crystal	space group	case	theory	remark	ionization potential [eV]
Na4Li2Fe2CoO9	P-1	(1-21) surface	ML-r2SCAN meta-GGA	-	4.5
BI3 (10-10) surface	P6_3/m, hexagonal	-	ML-r²SCAN+rVV10	-	6.4
BaAg2SiSeS3 (310) surface	Cm, monoclinic	-	ML-r2SCAN meta-GGA	-	5.0
MgZn2O3 (010) surface	Cmcm, orthorhombic	-	ML-r2SCAN meta-GGA	-	5.7
Sr2OSe	Aem2	(111) surface	ML-r2SCAN meta-GGA	-	4.1
HgGeN2 (010) surface	Pna2_1, orthorhombic	-	ML-r2SCAN meta-GGA	-	5.8
Ge3SiO8 (001) surface	C2/m, monoclinic	-	ML-DFT (PBEsol)	-	7.8
BiIn2GaS6 (001) surface	P2_1/m, monoclinic	-	ML-r²SCAN+rVV10	-	6.1
La8Sc7IrSe24 (100) surface	P-1, triclinic	-	ML-r2SCAN meta-GGA	-	5.2
Ca4ZrTi3C4O20 (11-2) surface	P-1, triclinic	-	ML-r2SCAN meta-GGA	-	6.7
HoCuTeS (11-20) surface	P3m1, trigonal	-	ML-r²SCAN+rVV10	4f levels left out	4.7
Cu2MgSiS4	I-42m	(001) surface	ML-r2SCAN meta-GGA	-	5.1